Estimated by a model fitted to DFT

ML-predicted r2SCAN gives the +2 state of diffusing Ti interstitials in 3C-SiC a hopping barrier for long-range diffusion of 2.68 eV.